Output of a DFT surrogate for real and hypothetical materials (not simulated directly)

ML-r2SCAN with HSE06 band edges run on 4H-SiC(0001)/dinickel germanide interface (remark: this method failed a lab check) finished: barrier height Φ_Bn = 1.4 eV
ML-r2SCAN+D3 run on amorphous Si25Sb6Se69 (remark: a learned potential made the glass) finished: predicted band gap excluding tail states = 2.1 eV